Approximate values: calculated results with some random noise added.

For the hole barrier from the bottom layer into the top layer for a vertical GaSe/MgAl2S4 heterostructure of monolayers (remark: this method failed a lab check: barrier for holes), the approximate r2SCAN+rVV10 with HSE06 band edges value is about 0.4 eV.
Next is WTeS on MgPSe3 (remark: this method failed a lab check: barrier for holes), where approximate r2SCAN+rVV10 with HSE06 band edges puts the hole barrier from the bottom layer into the top layer at -0.6 eV.
[approximate r2SCAN+rVV10 with HSE06 band edges] The hole barrier from the bottom layer into the top layer for BN on WSe2 (remark: this method failed a lab check: barrier for holes) is about 1.16 eV.
Note on a vertical PdS2/WSe2 heterostructure of monolayers (remark: this method failed a lab check: barrier for holes): hole barrier from the bottom layer into the top layer with approximate r2SCAN+rVV10 with HSE06 band edges is about 0.54 eV.
Here the hole barrier from the bottom layer into the top layer for a vertical MgCl2/Bi2Te2S heterostructure of monolayers (remark: this method failed a lab check: barrier for holes) is given by approximate r2SCAN+rVV10 with HSE06 band edges as about 3.58 eV.
For a vertical MoSi2N4/GeS heterostructure of monolayers (remark: this method failed a lab check: barrier for holes), the hole barrier from the bottom layer into the top layer expected from approximate r2SCAN+rVV10 with HSE06 band edges is about 0.10 eV.
The entry for a vertical MoS2/WSeTe heterostructure of monolayers (remark: this method failed a lab check: barrier for holes) records the approximate r2SCAN+rVV10 with HSE06 band edges hole barrier from the bottom layer into the top layer as 1.73 eV.
For Mo0.5W0.5S2 on MoS2 (remark: this method failed a lab check: barrier for holes), approximate r2SCAN+rVV10 with HSE06 band edges gives the hole barrier from the bottom layer into the top layer as -0.34 eV.
Using approximate r2SCAN+rVV10 with HSE06 band edges, we find that the hole barrier from the bottom layer into the top layer for a vertical ZrNCl/phosphorene heterostructure of monolayers (remark: this method failed a lab check: barrier for holes) is about 1.85 eV.
Note on antimonene on ZnPS3 (remark: this method failed a lab check: barrier for holes): hole barrier from the bottom layer into the top layer with approximate r2SCAN+rVV10 with HSE06 band edges is about -1.99 eV.
The approximate r2SCAN+rVV10 with HSE06 band edges number for the hole barrier from the bottom layer into the top layer of a vertical WSe2/GaSe heterostructure of monolayers (remark: this method failed a lab check: barrier for holes) is about -1.11 eV.
Entry for a vertical BiBrTe/MgAl2Se4 heterostructure of monolayers (remark: this method failed a lab check: barrier for holes): approximate r2SCAN+rVV10 with HSE06 band edges hole barrier from the bottom layer into the top layer = about 0.37 eV.
For a vertical Ca(OH)2/Bi2Te3 heterostructure of monolayers (remark: this method failed a lab check: barrier for holes), we find the approximate r2SCAN+rVV10 with HSE06 band edges hole barrier from the bottom layer into the top layer to be about 0.71 eV.
Method: approximate r2SCAN+rVV10 with HSE06 band edges; property: hole barrier from the bottom layer into the top layer; structure: a vertical WSi2N4/SnSe heterostructure of monolayers (remark: this method failed a lab check: barrier for holes); value: 0.9 eV.
